Estimates for ideal, clean interfaces

Within surrogate r2SCAN+rVV10, a film of fcc Pd(110) on orthorhombic Ba2ZnAs2(110) (remark: this method failed a lab check: work of separation) is found to have a W_sep of 2.24 J m-2.

a film of hexagonal PtSb(10-10) on hexagonal SrPd5(10-10) was studied in surrogate r2SCAN+rVV10, where its W_sep equals 2.53 J m-2.

Within surrogate r2SCAN+rVV10, a film of orthorhombic YGe(001) on antifluorite K2Te(110) (remark: this method failed a lab check: work of separation) is found to have a W_sep of 0.63 J m-2.

a film of β-W(111) on fcc Pt(111) was studied in surrogate r2SCAN+rVV10, where its W_sep equals 6.24 J m-2.

a film of hexagonal Nb3Se4(11-20) on tetragonal Hf3Si2(100) was studied in surrogate r2SCAN+rVV10, where its W_sep equals 1.95 J m-2.

a film of fcc Cu(100) on orthorhombic TiSi(110) was studied in surrogate r2SCAN+rVV10, where its W_sep equals 2.99 J m-2.

Within surrogate r2SCAN+rVV10, a film of tetragonal HfH2(101) on rhombohedral CaCN2(11-20) (remark: this method failed a lab check: work of separation) is found to have a W_sep of 0.83 J m-2.

a film of CsCl-type LiTl(100) on cubic Xe(100) was studied in surrogate r2SCAN+rVV10 (remark: this method failed a lab check: work of separation), where its W_sep equals 0.18 J m-2.